According to ML-r2SCAN, InSbSe4 [P2/m] has a resistivity ρ at 300 K of 100 micro-ohm cm. At the ML-r2SCAN level, ScRuAl [Pnma] shows a resistivity ρ at 300 K of 48 micro-ohm cm. According to ML-r2SCAN, Cu8Si8Se7O [P6_3/mmc] has a resistivity ρ at 300 K of 59 micro-ohm cm. According to ML-r2SCAN, V12Ni [R-3m] has a resistivity ρ at 300 K of 94 micro-ohm cm. According to ML-r2SCAN, ScZnInSn [Pmmm] has a resistivity ρ at 300 K of 15 micro-ohm cm. At the ML-r2SCAN level, Sc4MgB4ON2 [P3m1] shows a resistivity ρ at 300 K of 28 micro-ohm cm. According to ML-r2SCAN, Nb2TaTc2 [P4mm] has a resistivity ρ at 300 K of 6 micro-ohm cm. According to ML-PBEsol+SOC, PtAl2 [Fm-3m] has a resistivity ρ at 300 K of 7 micro-ohm cm. According to ML-r2SCAN, Ag3CdAl2 [P-6m2] has a resistivity ρ at 300 K of 7 micro-ohm cm. At the ML-PBEsol+SOC level, BaPd2As [I4_1/amd] shows a resistivity ρ at 300 K of 75 micro-ohm cm. According to ML-r2SCAN, MgHf3N4 [P6_3/mmc] has a resistivity ρ at 300 K of 53 micro-ohm cm. At the ML-r2SCAN level, Mg4Zn3Co7Sn8 [Immm] shows a resistivity ρ at 300 K of 59 micro-ohm cm.